Machine-learning estimates (not first-principles results).

According to ML-r²SCAN+U, a neutral vacant nickel site in Cu3Re2NiSeO14 [P-1, no. 2] (under nickel-rich conditions) has a defect formation energy of 4.94 eV.

At the ML-r²SCAN+rVV10 level, the NbS2/monolayer GaSe junction shows a unrelaxed work of separation of 0.27 J/m².

According to ML-r²SCAN and r²SCAN+rVV10, Tl2CdTiS4 [I-42m, no. 121] has an electronic permittivity of 7.10.

According to ML-HSE06, oxygen incorporated on the bromine sublattice in ordered MgBr0.5Cl1.5 [R-3m, no. 166] (remark: further charges may be stable) has a transition level above valence band (+1/0) of 1.03 eV.

At the ML-r²SCAN+rVV10 level, a-Si0.51La0.35Zr0.14OxNy (N/(N+O) = 0.35) (remark: a learned potential made the glass) shows a formation energy of -2.68 eV/atom.

According to ML-r2SCAN, a dilute solid solution of zirconium in α-chromium has a heat of solution from its element of 1.79 eV.

According to ML-r²SCAN+rVV10, Zn4P2S [Fd-3m, no. 227] has a hole mass of 0.51 m_e.

According to ML-r²SCAN+rVV10, P63/mmc Mg(0001) on P6/mmm LaCu2(10-10) (remark: this method failed a lab check) has a work of separation of 2.15 J/m².

At the ML-r2SCAN level, a TaNb2Mn2C2(0001) slab [P63/mmc, no. 194] shows a surface energy of 2.34 J/m2.

According to ML-r2SCAN, Sr9Ca2Ga5CoAu3 [P4/mmm, no. 123] has a plasma frequency of 2.84 eV.

At the ML-r²SCAN+rVV10 with HSE06 band edges level, Cmcm ZrGe2(010) on Fd-3m Ge(110) (remark: this method failed a lab check) shows an electron barrier of 0.76 eV.

At the ML-r2SCAN level, Be in Ni at 750 K shows a free energy of segregation to grain boundaries of -0.38 eV.